Surrogate-model predictions

ML-DFT-HSE06 gives the phosphorus–germanium complex (P$_{\mathrm{Si}}$–Ge$_{\mathrm{Si}}$) in zincblende SiGe (space group F$\bar{4}$3m) (an ordered alloy) a binding energy (positive if they attract) (Ge_Si(0) + P_Si(+1) → Ge_Si–P_Si(+1)) of 0.01 eV.

surrogate DFT-r2SCAN predicts that Zr$_{\mathrm{i}}$ migration in 3C-silicon carbide (space group F$\bar{4}$3m) (q=+1) has a migration barrier of 1.91 eV.

ML-predicted DFT-HSE06 gives B on Ga's site next to N on Sb's site in zinc-blende GaSb (space group F-43m) (remark: shallow levels aren't counted) a transition level below conduction band (0/-2) of 0.23 eV.

surrogate DFT-HSE06 gives In on Zr's site next to interstitial Cl in monoclinic ZrO2 (space group P21/c) a binding energy (positive if they attract) (Fermi level at the host's own trapped hole's level) of 0.85 eV.

ML-predicted DFT-HSE06 predicts that the phosphorus–gallium complex (P$_{\mathrm{O}}$–Ga$_{\mathrm{Sr}}$) in antiferrodistortive strontium titanate has a binding energy (positive if they attract) (Ga_Sr(+1) + P_O(+3) → Ga_Sr–P_O(+4)) of 1.33 eV.

surrogate DFT-r2SCAN gives diffusion of yttrium-site cadmium via yttrium vacancies in bixbyite yttrium oxide (space group Ia$\bar{3}$) (q=-4) a migration barrier of 2.22 eV.

ML-estimated DFT-HSE06 predicts that C on O's site next to Ta on In's site in bixbyite In2O3 (space group Ia-3) has a binding energy (positive if they attract) (Fermi level at the conduction band's bottom) of 0.74 eV.

ML-predicted DFT-HSE06 gives the phosphorus–indium complex (P$_{\mathrm{Ga}}$–In$_{\mathrm{Ga}}$) in β-gallium oxide (space group C2/m) (remark: shallow levels aren't counted) a transition level above valence band (+2/0) of 3.67 eV.

ML-estimated DFT-HSE06 gives Na on Ga's site next to Si on As's site in zinc-blende GaAs (space group F-43m) (remark: shallow levels aren't counted) a transition level above valence band (+1/0) of 0.04 eV.

ML-DFT-HSE06 predicts that Mg on Hf's site next to W on Hf's site in HfO2 (space group Pca21) has a binding energy (positive if they attract) (Mg_Hf(-2) + W_Hf(-3) → Mg_Hf–W_Hf(-5)) of -0.73 eV.

ML-estimated DFT-HSE06 predicts that the lithium–calcium complex (Li$_{\mathrm{B}}$–Ca$_{\mathrm{B}}$) in h-boron nitride has a binding energy (positive if they attract) (between neutral defects) of 2.85 eV.

surrogate DFT-HSE06 predicts that the lutetium–indium complex (Lu$_{\mathrm{Hf}}$–In$_{\mathrm{Si}}$) in hafnon (hafnium silicate) (remark: shallow levels aren't counted) has a transition level above valence band (-1/-2) of 1.29 eV.

estimated DFT-HSE06 predicts that Ni on Al's site next to S on O's site in alpha-Al2O3 (space group R-3c) has a binding energy (positive if they attract) (Ni_Al(0) + S_O(0) → Ni_Al–S_O(0)) of 1.31 eV.

ML-DFT-HSE06 predicts that the chromium–phosphorus complex (Cr$_{\mathrm{i}}$–P$_{\mathrm{Zn}}$) in wurtzite zinc oxide (remark: shallow levels aren't counted) has a transition level above valence band (+2/+1) of 1.67 eV.

estimated DFT-HSE06 gives the yttrium–chlorine complex (Y$_{\mathrm{Sn}}$–Cl$_{\mathrm{O}}$) in α-tin monoxide a binding energy (positive if they attract) (Cl_O(+1) + Y_Sn(+1) → Cl_O–Y_Sn(+2)) of -0.28 eV.

ML-DFT-HSE06 predicts that the sodium–copper complex (Na$_{\mathrm{Mg}}$–Cu$_{\mathrm{Mg}}$) in rocksalt magnesium oxide (remark: shallow levels aren't counted) has a transition level above valence band (+1/0) of 0.13 eV.